formula  method  remark  result
Y₀.₅Bi₀.₅Al₀.₅Lu₀.₅O₃/AgNbO₃ heterostructure on a (001) SrTiO₃ substrate  an ML model of a dielectric-dependent hybrid+SOC  this method failed a lab check  VBO (Y₀.₅Bi₀.₅Al₀.₅Lu₀.₅O₃ relative to AgNbO₃) 0.26 eV
KNbO3/La0.5Y0.5Al0.25Sc0.75O3 on Sr0.5Ca0.5ZrO3(001)  an ML model of a dielectric-dependent hybrid+SOC  this method failed a lab check  VBO (KNbO₃ relative to La₀.₅Y₀.₅Al₀.₂₅Sc₀.₇₅O₃) 0.29 eV
PbTiO₃/BiInO₃ heterostructure on a (001) NdGaO₃ substrate  an ML model of a dielectric-dependent hybrid+SOC  this method failed a lab check  VBO (PbTiO₃ relative to BiInO₃) 0.28 eV
Ba₀.₅Pb₀.₅TiO₃/NaNbO₃ heterostructure on a (001) LaAl₀.₅Ga₀.₅O₃ substrate  an ML model of a dielectric-dependent hybrid+SOC  this method failed a lab check  VBO (Ba₀.₅Pb₀.₅TiO₃ relative to NaNbO₃) 1.38 eV
KTa₀.₂₅Nb₀.₇₅O₃/Ba₀.₅Pb₀.₅TiO₃ heterostructure on a (001) Ca₀.₅Pb₀.₅Zr₀.₅Sn₀.₅O₃ substrate  an ML model of a dielectric-dependent hybrid+SOC  this method failed a lab check  VBO (KTa₀.₂₅Nb₀.₇₅O₃ relative to Ba₀.₅Pb₀.₅TiO₃) -0.59 eV
KTa₀.₂₅Nb₀.₇₅O₃/SrZr₀.₂₅Ti₀.₇₅O₃ heterostructure on a (001) SrTiO₃ substrate  an ML model of a dielectric-dependent hybrid+SOC  this method failed a lab check  VBO (KTa₀.₂₅Nb₀.₇₅O₃ relative to SrZr₀.₂₅Ti₀.₇₅O₃) -0.05 eV
Sr0.5Pb0.5Zr0.5Hf0.5O3/CaSn0.5Ge0.5O3 on SrTiO3(001)  an ML model of a dielectric-dependent hybrid+SOC  this method failed a lab check  VBO (Sr₀.₅Pb₀.₅Zr₀.₅Hf₀.₅O₃ relative to CaSn₀.₅Ge₀.₅O₃) 1.55 eV
β-Ga₂O₃/β-Al₁.₂₅In₀.₅Ga₀.₂₅O₃ heterostructure on a (2̄01) β-Al₀.₅Ga₁.₅O₃ substrate  an ML model of a dielectric-dependent hybrid+SOC  this method failed a lab check  VBO (β-Ga₂O₃ relative to β-Al₁.₂₅In₀.₅Ga₀.₂₅O₃) -0.15 eV
β-Ga₂O₃/β-Al₀.₂₅Ga₁.₇₅O₃ heterostructure on a (001) β-Al₀.₅In₀.₅GaO₃ substrate  an ML model of a dielectric-dependent hybrid+SOC  this method failed a lab check  VBO (β-Ga₂O₃ relative to β-Al₀.₂₅Ga₁.₇₅O₃) 0.00 eV
NaSbO₃/LaInO₃ heterostructure on a (001) LaGaO₃ substrate  an ML model of a dielectric-dependent hybrid+SOC  this method failed a lab check  VBO (NaSbO₃ relative to LaInO₃) -1.12 eV
LaAl₀.₅In₀.₅O₃/Ba₀.₅Sr₀.₅GeO₃ heterostructure on a (001) YInO₃ substrate  an ML model of a dielectric-dependent hybrid+SOC  this method failed a lab check  VBO (LaAl₀.₅In₀.₅O₃ relative to Ba₀.₅Sr₀.₅GeO₃) -0.30 eV
LaInO₃/Ba₀.₅Sr₀.₅TiO₃ heterostructure on a (001) BaTiO₃ substrate  an ML model of a dielectric-dependent hybrid+SOC  this method failed a lab check  VBO (LaInO₃ relative to Ba₀.₅Sr₀.₅TiO₃) -0.13 eV
NaTa₀.₂₅Nb₀.₇₅O₃/Ba₀.₅Pb₀.₅Zr₀.₇₅Ge₀.₂₅O₃ heterostructure on a (001) SrSn₀.₂₅Ti₀.₇₅O₃ substrate  an ML model of a dielectric-dependent hybrid+SOC  this method failed a lab check  VBO (NaTa₀.₂₅Nb₀.₇₅O₃ relative to Ba₀.₅Pb₀.₅Zr₀.₇₅Ge₀.₂₅O₃) -0.75 eV
LaScO₃/PbTiO₃ heterostructure on a (001) SrZrO₃ substrate  an ML model of a dielectric-dependent hybrid+SOC  this method failed a lab check  VBO (LaScO₃ relative to PbTiO₃) -1.07 eV
Ba₀.₅Sr₀.₅Sn₀.₅Ti₀.₅O₃/Ba₀.₅Ca₀.₅ZrO₃ heterostructure on a (001) SrTiO₃ substrate  an ML model of a dielectric-dependent hybrid+SOC  this method failed a lab check  VBO (Ba₀.₅Sr₀.₅Sn₀.₅Ti₀.₅O₃ relative to Ba₀.₅Ca₀.₅ZrO₃) 0.04 eV
KTa₀.₅Sb₀.₅O₃/KTaO₃ heterostructure on a (001) Ba₀.₅Pb₀.₅Hf₀.₂₅Ti₀.₇₅O₃ substrate  an ML model of a dielectric-dependent hybrid+SOC  this method failed a lab check  VBO (KTa₀.₅Sb₀.₅O₃ relative to KTaO₃) -0.32 eV
BiInO₃/SrSnO₃ heterostructure on a (001) SrTiO₃ substrate  an ML model of a dielectric-dependent hybrid+SOC  this method failed a lab check  VBO (BiInO₃ relative to SrSnO₃) 1.61 eV
β-Al0.5Ga1.5O3/β-Al0.5In0.5GaO3 on β-Al1.25In0.5Ga0.25O3(−201)  an ML model of a dielectric-dependent hybrid+SOC  this method failed a lab check  VBO (β-Al₀.₅Ga₁.₅O₃ relative to β-Al₀.₅In₀.₅GaO₃) -0.37 eV
β-Al₀.₇₅Ga₁.₂₅O₃/β-In₀.₂₅Ga₁.₇₅O₃ heterostructure on a (001) β-Al₀.₇₅In₀.₅Ga₀.₇₅O₃ substrate  an ML model of a dielectric-dependent hybrid+SOC  this method failed a lab check  VBO (β-Al₀.₇₅Ga₁.₂₅O₃ relative to β-In₀.₂₅Ga₁.₇₅O₃) 0.01 eV
β-In₀.₂₅Ga₁.₇₅O₃/β-Al₀.₇₅Ga₁.₂₅O₃ heterostructure on a (010) β-Al₀.₅In₀.₅GaO₃ substrate  an ML model of a dielectric-dependent hybrid+SOC  this method failed a lab check  VBO (β-In₀.₂₅Ga₁.₇₅O₃ relative to β-Al₀.₇₅Ga₁.₂₅O₃) -0.08 eV
β-Al₀.₂₅In₀.₂₅Ga₁.₅O₃/β-Al₁.₅In₀.₂₅Ga₀.₂₅O₃ heterostructure on a (001) β-Al₀.₅In₀.₂₅Ga₁.₂₅O₃ substrate  an ML model of a dielectric-dependent hybrid+SOC  this method failed a lab check  VBO (β-Al₀.₂₅In₀.₂₅Ga₁.₅O₃ relative to β-Al₁.₅In₀.₂₅Ga₀.₂₅O₃) 0.31 eV
Ba₀.₅Sr₀.₅Ti₀.₅Ge₀.₅O₃/KNbO₃ heterostructure on a (001) K₀.₅Ag₀.₅TaO₃ substrate  an ML model of a dielectric-dependent hybrid+SOC  this method failed a lab check  VBO (Ba₀.₅Sr₀.₅Ti₀.₅Ge₀.₅O₃ relative to KNbO₃) 0.13 eV
β-Al₀.₂₅In₀.₅Ga₁.₂₅O₃/β-In₀.₅Ga₁.₅O₃ heterostructure on a (001) β-AlIn₀.₂₅Ga₀.₇₅O₃ substrate  an ML model of a dielectric-dependent hybrid+SOC  this method failed a lab check  VBO (β-Al₀.₂₅In₀.₅Ga₁.₂₅O₃ relative to β-In₀.₅Ga₁.₅O₃) 0.05 eV
β-AlIn₀.₂₅Ga₀.₇₅O₃/β-Ga₂O₃ heterostructure on a (2̄01) β-Al₁.₂₅In₀.₅Ga₀.₂₅O₃ substrate  an ML model of a dielectric-dependent hybrid+SOC  this method failed a lab check  VBO (β-AlIn₀.₂₅Ga₀.₇₅O₃ relative to β-Ga₂O₃) -0.07 eV
SrHfO₃/LaAlO₃ heterostructure on a (001) SrHf₀.₂₅Ti₀.₇₅O₃ substrate  an ML model of a dielectric-dependent hybrid+SOC  this method failed a lab check  VBO (SrHfO₃ relative to LaAlO₃) -0.50 eV
β-Al₀.₇₅In₀.₅Ga₀.₇₅O₃/β-AlIn₀.₅Ga₀.₅O₃ heterostructure on a (2̄01) β-AlGaO₃ substrate  an ML model of a dielectric-dependent hybrid+SOC  this method failed a lab check  VBO (β-Al₀.₇₅In₀.₅Ga₀.₇₅O₃ relative to β-AlIn₀.₅Ga₀.₅O₃) 0.07 eV
SrZr₀.₂₅Sn₀.₇₅O₃/Ba₀.₅Ca₀.₅HfO₃ heterostructure on a (001) SrTiO₃ substrate  an ML model of a dielectric-dependent hybrid+SOC  this method failed a lab check  VBO (SrZr₀.₂₅Sn₀.₇₅O₃ relative to Ba₀.₅Ca₀.₅HfO₃) -0.25 eV
β-Al₀.₅In₀.₂₅Ga₁.₂₅O₃/β-Al₁.₂₅In₀.₅Ga₀.₂₅O₃ heterostructure on a (001) β-Al₀.₅In₀.₅GaO₃ substrate  an ML model of a dielectric-dependent hybrid+SOC  this method failed a lab check  VBO (β-Al₀.₅In₀.₂₅Ga₁.₂₅O₃ relative to β-Al₁.₂₅In₀.₅Ga₀.₂₅O₃) 0.28 eV
β-In₀.₂₅Ga₁.₇₅O₃/β-AlGaO₃ heterostructure on a (001) β-Al₀.₇₅Ga₁.₂₅O₃ substrate  an ML model of a dielectric-dependent hybrid+SOC  this method failed a lab check  VBO (β-In₀.₂₅Ga₁.₇₅O₃ relative to β-AlGaO₃) 0.18 eV
Ba₀.₅Pb₀.₅Hf₀.₂₅Sn₀.₇₅O₃/LaSc₀.₇₅In₀.₂₅O₃ heterostructure on a (001) LaScO₃ substrate  an ML model of a dielectric-dependent hybrid+SOC  this method failed a lab check  VBO (Ba₀.₅Pb₀.₅Hf₀.₂₅Sn₀.₇₅O₃ relative to LaSc₀.₇₅In₀.₂₅O₃) 0.11 eV
KTa₀.₅Nb₀.₅O₃/CaTiO₃ heterostructure on a (001) SrHfO₃ substrate  an ML model of a dielectric-dependent hybrid+SOC  this method failed a lab check  VBO (KTa₀.₅Nb₀.₅O₃ relative to CaTiO₃) 0.01 eV
β-Al₁.₅Ga₀.₅O₃/β-Al₁.₂₅In₀.₅Ga₀.₂₅O₃ heterostructure on a (010) β-Al₀.₂₅Ga₁.₇₅O₃ substrate  an ML model of a dielectric-dependent hybrid+SOC  this method failed a lab check  VBO (β-Al₁.₅Ga₀.₅O₃ relative to β-Al₁.₂₅In₀.₅Ga₀.₂₅O₃) 0.00 eV